Neural-network predictions:

When the gallium arsenide–In₀.₂₅Ga₀.₇₅As₀.₄₃₇₅P₀.₅₆₂₅ heterointerface (substrate: In₀.₂₅Ga₀.₇₅As(110)) is calculated with ML-HSE06 + spin-orbit coupling (remark: this method failed a lab check), the valence-band edge of GaAs above that of In₀.₂₅Ga₀.₇₅As₀.₄₃₇₅P₀.₅₆₂₅ is 0.21 eV.
When amorphous Ta₀.₄₃P₀.₂₇Ge₀.₂₂Si₀.₀₈O₂.₃₅ is calculated with ML-r2SCAN with HSE06's shift (remark: a learned potential made the glass; this method failed a lab check), the estimated Tauc gap is 5.01 eV.